Estimated by a model fitted to DFT

rutile-type RuO<sub>2</sub> (100) on cubic LaTe (100) / ML-r2SCAN+rVV10 / work of separation 2.9 J/m²
face-centered cubic Au (110) on cubic CoSi (100) / ML-r2SCAN+rVV10 / work of separation 2.4 J/m²
hexagonal HfB<sub>2</sub> (0001) on cubic ZrO<sub>2</sub> (111) / ML-r2SCAN+rVV10 (remark: this method failed a lab check: work of separation) / work of separation 2.4 J/m²
body-centered cubic Nb (110) on tetragonal Mo<sub>2</sub>N (101) / ML-r2SCAN+rVV10 / work of separation 4.7 J/m²
NaCl-type TbAs (100) on orthorhombic Bi<sub>2</sub>S<sub>3</sub> (100) / ML-r2SCAN+rVV10 (remark: this method failed a lab check: work of separation) / work of separation 0.5 J/m²
orthorhombic ScGe (010) on cubic Li<sub>2</sub>AgSb (110) / ML-r2SCAN+rVV10 (remark: this method failed a lab check: work of separation) / work of separation 1.2 J/m²
hexagonal V<sub>2</sub>AlC (0001) on foordite SnNb<sub>2</sub>O<sub>6</sub> (001) / ML-r2SCAN+rVV10 (remark: this method failed a lab check: work of separation) / work of separation 2.7 J/m²
Tl (0001) deposited on V-terminated V<sub>3</sub>Si (111) / ML-r2SCAN+rVV10 (remark: this method has passed no lab check, and failed one on pairs that react) / work of separation 2.2 J/m²
fcc Cu (100) on cubic PbTe (100) / ML-r2SCAN+rVV10 (remark: this method failed a lab check: work of separation) / work of separation 1.4 J/m²
Ce (001) deposited on rutile-type GeO<sub>2</sub> (100) / ML-r2SCAN+rVV10 (remark: this method failed a lab check: a work of adhesion's change between two substrates) / work of separation 4.2 J/m²
cubic RuAl (100) on rhombohedral CuAlO<sub>2</sub> (01-12) / ML-r2SCAN+rVV10 (remark: this method failed a lab check: work of separation) / work of separation 2 J/m²
Pb(001) on VSi-ended V3Si(001) (A15 structure) / ML-r2SCAN+rVV10 (remark: this method has passed no lab check, and failed one on pairs that react) / work of separation 2 J/m²
cubic Si (100) on NaCl-type KH (110) / ML-r2SCAN+rVV10 / work of separation 1.5 J/m²
cubic CuBr (100) on cubic CaO (100) / ML-r2SCAN+rVV10 / work of separation 0.7 J/m²
cubic Sr<sub>3</sub>SnO (110) on cubic InSb (110) / ML-r2SCAN+rVV10 (remark: this method failed a lab check: work of separation) / work of separation 1 J/m²
Imma BaAg2(112) on Fd-3m YPt2(110) / ML-r2SCAN+rVV10 / work of separation 2.3 J/m²
Al3Sc(111) on Li3PO4(010) (lithiophosphate structure) / ML-r2SCAN+rVV10 (remark: this method failed a lab check: a work of adhesion's change between two substrates) / work of separation 0.9 J/m²
I41/amd YSi2(101) on P42/mmc PtS(110) / ML-r2SCAN+rVV10 (remark: this method failed a lab check: work of separation) / work of separation 2.6 J/m²
hexagonal HfB<sub>2</sub> (0001) on orthorhombic CaAg (010) / ML-r2SCAN+rVV10 / work of separation 2.6 J/m²
H-phase Ti<sub>2</sub>AlN (0001) on cubic TbHg (111) / ML-r2SCAN+rVV10 / work of separation 3.2 J/m²
cubic ZnS (110) on trigonal Mg<sub>3</sub>Nb<sub>6</sub>O<sub>11</sub> (11-20) / ML-r2SCAN+rVV10 / work of separation 1.1 J/m²
body-centered cubic V (110) on D019 Ti<sub>3</sub>Al (0001) / ML-r2SCAN+rVV10 / work of separation 4.7 J/m²
Cu3Au-type HfIr<sub>3</sub> (111) on monoclinic MoO<sub>2</sub> (010) / ML-r2SCAN+rVV10 / work of separation 3 J/m²
WC-type ZrTe (11-20) on TiSi<sub>2</sub> (021) [Cmcm] / ML-r2SCAN+rVV10 / work of separation 1.6 J/m²
Im-3m V(111) on Cmcm TiSi2(010) / ML-r2SCAN+rVV10 / work of separation 5.1 J/m²
rutile-type IrO<sub>2</sub> (100) on orthorhombic SrSi<sub>6</sub>N<sub>8</sub> (100) / ML-r2SCAN+rVV10 (remark: this method failed a lab check: work of separation) / work of separation 2.9 J/m²
rhombohedral NiS (11-20) on cubic Lu<sub>2</sub>Ti<sub>2</sub>O<sub>7</sub> (110) / ML-r2SCAN+rVV10 (remark: this method failed a lab check: work of separation) / work of separation 0.6 J/m²
hexagonal Hf (0001) on cubic YPd<sub>3</sub> (111) / ML-r2SCAN+rVV10 / work of separation 3.8 J/m²
CrB-type NiB (010) on face-centered cubic Al (110) / ML-r2SCAN+rVV10 / work of separation 2.6 J/m²
tetragonal MoO<sub>2</sub> (100) on tetragonal Sr<sub>2</sub>TiO<sub>4</sub> (001) / ML-r2SCAN+rVV10 (remark: this method failed a lab check: work of separation) / work of separation 0.8 J/m²
rhombohedral RbLuS<sub>2</sub> (0001) on wolframite-type ZnWO<sub>4</sub> (110) / ML-r2SCAN+rVV10 / work of separation 0.6 J/m²
monoclinic Sr<sub>2</sub>Ru<sub>3</sub>O<sub>10</sub> (100) on cubic Rb<sub>2</sub>S (111) / ML-r2SCAN+rVV10 (remark: this method failed a lab check: work of separation) / work of separation 0.6 J/m²